Q: What does ML-r²SCAN with HSE06 band edges give for NbNi3 on AlGaN2(10-10) (remark: this method failed a lab check)?
A: The electron Schottky barrier is 1.85 eV.

Q: What does ML-r²SCAN give for the lanthanum manganese aluminum carbide LaMn2Al2C [No. 123]?
A: The E_f is -0.33 eV atom⁻¹.

Task: estimate the ML-r²SCAN+rVV10 result for P-6m2 InSe(0001) on Fm-3m LaSe(100) (remark: this method failed a lab check).
Answer: work of separation 0.97 J m⁻²

Task: estimate the ML-r²SCAN+rVV10 result for Nd2O2S (0001) with a BaBr2 (001) overlayer (remark: this method failed a lab check).
Answer: work of separation 0.43 J m⁻²

Q: What does ML-r²SCAN+rVV10 give for the Fe (110)/single-layer GaSe junction?
A: The unrelaxed W_sep is 1.07 J m⁻².

Task: estimate the ML-r²SCAN result for LaS on BAs(001).
Answer: interfacial energy γ 0.41 J m⁻²

Task: estimate the ML-r²SCAN result for the (10-11) surface of YHfTaO6 [P312].
Answer: surface energy 1.17 J m⁻²

Q: What does ML-r²SCAN give for the (0001) surface of Cr2Ir3C [P-3m1]?
A: The surface energy is 2.12 J m⁻².

Q: What does ML-r²SCAN+rVV10 with HSE06 band edges give for the Re (0001)/polar orthorhombic hafnia-structured HfO2 (210) interface?
A: The electron Schottky barrier is 2.53 eV.

Task: estimate the ML-r²SCAN+rVV10 with HSE06 band edges result for FeCo (110) on AlSb (110) (remark: this method failed a lab check).
Answer: electron Schottky barrier 0.80 eV

Q: What does ML-r²SCAN+rVV10 with HSE06 band edges give for the CuAu (101)/CaTiO3 (100) interface?
A: The electron Schottky barrier is 0.39 eV.

Task: estimate the ML-r²SCAN+rVV10 with HSE06 band edges result for Sb2Te (0001) on AlPO4 (0001) (remark: this method failed a lab check).
Answer: electron Schottky barrier 3.57 eV

Task: estimate the ML-r²SCAN+rVV10 result for Si0.57Li0.3Sc0.13O0.871N0.41 glass (remark: a learned potential made the glass).
Answer: mass per unit volume 2.73 g/cc

Q: What does ML-r²SCAN give for KHSeO3 [No. 2]?
A: The low-frequency dielectric constant is 6.03.

Task: estimate the ML-r²SCAN result for amorphous Sb45Ga31Zn13W11 oxide (remark: a learned potential made the glass).
Answer: dielectric constant κ (static) 13.2

Q: What does ML-r²SCAN+rVV10 give for the calcium lanthanum bismuth arsenide Ca5La5Bi3As3 [No. 193]?
A: The unscreened plasma frequency is 1.61 eV.